Properties predicted by machine learning for real and hypothetical materials (not simulated directly)

Task: estimate the ML-r2SCAN+rVV10 with HSE06 band edges result for rock-salt LiF(100) covered by hexagonal WN(10-12) (remark: this method failed a lab check).
Answer: electron barrier 4.9 eV

Q: What does ML-r2SCAN+rVV10 with HSE06 band edges give for cubic GaAs(110) covered by hexagonal V2AlC(0001) (remark: this method failed a lab check)?
A: The electron barrier is 0.4 eV.